Surrogate-model predictions

Task: estimate the ML-predicted r2SCAN+rVV10 result for a film of Ce(001) on NiSi(210) (remark: this method has passed no lab check, and failed one on pairs that react).
Answer: W_sep 3.4 J/m²

Q: What does ML-predicted r2SCAN+rVV10 give for YNiBi(100) [F-43m] on a Li3Sb(100) [Fm-3m] substrate?
A: The W_sep is 1.63 J/m².

Task: estimate the ML-predicted r2SCAN+rVV10 result for FeNi(100) [P4/mmm] on a Mg(0001) [P6_3/mmc] substrate.
Answer: W_sep 2.81 J/m²

Task: estimate the ML-predicted r2SCAN+rVV10 result for LaRh(001) [Cmcm] on a CuAl2(101) [I4/mcm] substrate.
Answer: W_sep 2.7 J/m²

Task: estimate the ML-predicted r2SCAN+rVV10 result for ZrC(100) [Fm-3m] on a BaZrO3(100) [Pm-3m] substrate (remark: this method failed a lab check: work of separation).
Answer: W_sep 1.23 J/m²

Q: What does ML-predicted r2SCAN+rVV10 give for a film of Ca(001) on WSi-terminated W5Si3(110) (remark: this method has passed no lab check, and failed one on pairs that react)?
A: The W_sep is 2.5 J/m².

Q: What does ML-predicted r2SCAN+rVV10 give for Pd3Te2(010) [Cmcm] on a ZrS(001) [P4/nmm] substrate?
A: The W_sep is 0.92 J/m².

Q: What does ML-predicted r2SCAN+rVV10 give for Pd3B(001) [Pnma] on a TiAl(001) [P4/mmm] substrate?
A: The W_sep is 4.22 J/m².

Q: What does ML-predicted r2SCAN+rVV10 give for C2/c SnNb2O6(100) on Fm-3m K2Se(111)?
A: The W_sep is 0.81 J/m².

Task: estimate the ML-predicted r2SCAN+rVV10 result for Pm-3m LaZn(100) on Fd-3m HfMo2(100).
Answer: W_sep 3.53 J/m²

Q: What does ML-predicted r2SCAN+rVV10 give for Pa(110) [I4/mmm] on a Ta5B6(010) [Cmmm] substrate?
A: The W_sep is 4.66 J/m².

Q: What does ML-predicted r2SCAN+rVV10 give for ZrW2(110) [Fd-3m] on a NiSi3P4(102) [I-42m] substrate (remark: this method failed a lab check: work of separation)?
A: The W_sep is 4.11 J/m².

Q: What does ML-predicted r2SCAN+rVV10 give for MoP(10-10) [P-6m2] on a Ca3PN(100) [Pm-3m] substrate (remark: this method failed a lab check: work of separation)?
A: The W_sep is 2.04 J/m².

Q: What does ML-predicted r2SCAN+rVV10 give for Ti8C5(01-15) [R-3m] on a GeTe(110) [Fm-3m] substrate (remark: this method failed a lab check: work of separation)?
A: The W_sep is 2.24 J/m².

Q: What does ML-predicted r2SCAN+rVV10 give for Ba2Bi2O5(10-1) [P2_1/c] on a RbNdSe2(0001) [R-3m] substrate?
A: The W_sep is 0.66 J/m².

Q: What does ML-predicted r2SCAN+rVV10 give for MgBe2N2(0001) [P-3m1] on an AgAlO2(11-20) [P6_3/mmc] substrate?
A: The W_sep is 1.25 J/m².